Estimates for ideal, clean interfaces

Cmcm BaPd(010) on P63mc BeO(10-10) | estimated r2SCAN+rVV10 (remark: this method failed a lab check: work of separation) | work of separation: 0.82 J/m²
R3̄c LaAlO₃(101̄4) covered by Pm3̄n Nb₃Pt(110) | estimated r2SCAN+rVV10 (remark: this method failed a lab check: work of separation) | work of separation: 2.16 J/m²
P63/mcm Ti5Si3(10-10) on Fd-3m MgIn2S4(100) | estimated r2SCAN+rVV10 (remark: this method failed a lab check: work of separation) | work of separation: 2.28 J/m²
Fm3̄m Ag(100) covered by P2₁2₁2 Pd₇Se₄(010) | estimated r2SCAN+rVV10 | work of separation: 2 J/m²
P-31m Li2ZrF6(10-10) on R-3c Fe2O3(10-11) | estimated r2SCAN+rVV10 | work of separation: 0.95 J/m²
P3̄m1 TiSe₂(0001) covered by Pm3̄n Mo₃Si(111) | estimated r2SCAN+rVV10 | work of separation: 2.1 J/m²
Fm3̄m AgBr(110) covered by P4/nmm LaSF(101) | estimated r2SCAN+rVV10 | work of separation: 0.85 J/m²
R3̄m Bi₄Te₃(101̄1) covered by I4₁/amd Sn(110) | estimated r2SCAN+rVV10 (remark: this method failed a lab check: work of separation) | work of separation: 0.73 J/m²
P3̄1m Ta₂N(101̄0) covered by Pm3̄m PdCu₃(110) | estimated r2SCAN+rVV10 | work of separation: 3.57 J/m²
C2/m BiSe₂(100) covered by I4̄2d CuInSe₂(101) | estimated r2SCAN+rVV10 | work of separation: 0.61 J/m²
I4/mcm Ta5Ge3(110) on Cmcm CaTi2O4(001) | estimated r2SCAN+rVV10 | work of separation: 2.72 J/m²
Im3̄m Nb(111) covered by Pm3̄m Pd₃Sn(110) | estimated r2SCAN+rVV10 | work of separation: 4.4 J/m²
P3̄1m InSiTe₃(0001) covered by I4₁/a ZrGeO₄(112) | estimated r2SCAN+rVV10 | work of separation: 0.35 J/m²
R3̄c Ga₂O₃(011̄2) covered by Pm3̄m Sr₃BiN(110) | estimated r2SCAN+rVV10 | work of separation: 1.74 J/m²
I4/mcm Fe₂B(001) covered by Fm3̄m ZrC(100) | estimated r2SCAN+rVV10 | work of separation: 3.64 J/m²
Ca(111)/diamond-structured C(111) | estimated r2SCAN+rVV10 (remark: this method failed its lab check) | work of separation: 1.62 J/m²
F4̄3m AlSb(110) covered by P6₃/mmc Zn(101̄0) | estimated r2SCAN+rVV10 (remark: this method failed a lab check: work of separation) | work of separation: 0.79 J/m²
P4₂/mnm IrO₂(110) covered by I4/mmm Pt₂Si(112) | estimated r2SCAN+rVV10 | work of separation: 2.07 J/m²
I4̄ ZnGa₂Te₄(100) covered by F4̄3m CdS(100) | estimated r2SCAN+rVV10 | work of separation: 1.46 J/m²
R3̄c LaAlO₃(112̄0) covered by Pnma Ir₂Si(010) | estimated r2SCAN+rVV10 (remark: this method failed a lab check: work of separation) | work of separation: 1.56 J/m²
R3̄m RbLuO₂(0001) covered by P6₃/mmc C(0001) | estimated r2SCAN+rVV10 (remark: this method failed a lab check: work of separation) | work of separation: 0.28 J/m²
I4/mmm Gd2BiO2(001) on I4/mmm Sr4As2O(001) | estimated r2SCAN+rVV10 (remark: this method failed a lab check: work of separation) | work of separation: 1.23 J/m²
In(101)/PdSi(111) | estimated r2SCAN+rVV10 (remark: this method has passed no lab check, and failed one on pairs that react) | work of separation: 1.68 J/m²
I4̄3d Sc₄C₃(110) covered by Fm3̄m Pb(100) | estimated r2SCAN+rVV10 (remark: this method failed a lab check: work of separation) | work of separation: 1.6 J/m²